Ca-ended CaZrO3(010)/Ni(111) interface; ML-r²SCAN+rVV10 with HSE06 band edges; n-type Schottky barrier 2.15 eV
Ba7Ni21B24 in R-3c; ML-DFT-PBEsol; electron-phonon resistivity at 300 K 73 μΩ·cm
melt-quenched amorphous La15.5Si9.6Ta9.3O65.6; ML-DFT-r2SCAN (remark: a learned potential made the glass); form. energy -3.33 eV per atom
NiMnSb(100) (F-43m) on an AgTaF6(001) (P4_2/mcm) substrate; ML-r²SCAN+rVV10 with HSE06 band edges (remark: this method failed a lab check); n-type Schottky barrier 1.47 eV
calcium pyroniobate in Cmc2_1, no. 36; ML-DFT-PBEsol; G-modulus 59 GPa
Sr2MgZr3N6 in P2_1/c, no. 14; ML-DFT-HSE06; predicted Eg 1.66 eV
ScNiSi/Si(111) interface, with Te segregation; ML-r²SCAN with HSE06 band edges (remark: this method failed a lab check); n-type Schottky barrier 0.25 eV
InTeI in P2_1/c, no. 14; ML-DFT-HSE06; high-frequency dielectric constant 6.00
omega-hafnium, iron dissolved at low concentration; ML-DFT-r2SCAN; ΔH_sol (elemental solute reference) 1.06 eV
WAg/HfSiO4; ML-DFT-r2SCAN (remark: a learned potential made the glass); unrelaxed work of adhesion 0.49 J m⁻²
Hf5Mo3O19 in P-1, no. 2, (100) surface; ML-DFT-r2SCAN; H adsorption energy (r2SCAN) -0.88 eV
HfTiNb2N2 in Pbam, no. 55; ML-DFT-r2SCAN; incompressibility 228 GPa
melt-quenched amorphous Si27.2Al12.2O36.4N24.2; an ML model of a learned potential; density (d) 2.74 g/cm^3
melt-quenched amorphous cobalt-boron-carbon-nitrogen (71 at.% Co, 8 at.% B, 12 at.% C and 9 at.% N, mass density 2.233 g cm⁻³); ML-r²SCAN+rVV10 (remark: a learned potential made the glass); modulus of elasticity 194 GPa
AlInP2(100) (P-4m2) [zincblende (110)]/CuCl(110) (F-43m) junction; ML-r²SCAN+rVV10 with HSE06 band edges; valence band offset Ev(AlInP2) − Ev(CuCl) 0.29 eV
SbB7O12 in P-1, no. 2; ML-QSGW; predicted Eg 8.81 eV
melt-quenched amorphous Ti25.1Zn12.4O62.5; ML-r²SCAN+rVV10 (remark: a learned potential made the glass); mass per unit volume 4.40 g/cm^3
yttrium sulfide fluoride in P-6m2, no. 187; ML-DFT-r2SCAN; electron band mass 0.44 m₀
NaCa(BF4)(SO4) in I-4m2, no. 119; ML-r²SCAN+rVV10; G-modulus 23.6 GPa
NaYS2(10-14) (R-3m)/HgCdTe2(001) (P-4m2) [zincblende (100)] junction; ML-r²SCAN+rVV10 with HSE06 band edges; valence band offset Ev(NaYS2) − Ev(HgCdTe2) -1.32 eV
C22H32N6O6 in P-1; ML-r²SCAN+rVV10; mh 11.3 m₀
CaSnF6(11-20) (R-3) covered by LaBr3(10-11) (P6_3/m); ML-r²SCAN+rVV10 (remark: this method failed a lab check); interfacial work of separation 0.50 J m⁻²
SrInFe4Cu2PdPt3 in Cm; ML-DFT-PBEsol; electron-phonon resistivity at 300 K 20.6 μΩ·cm
Fm-3m Ir(111) on Pm-3m Ba3AsN(110); ML-r²SCAN+rVV10 with HSE06 band edges (remark: this method failed a lab check); n-type Schottky barrier 0.78 eV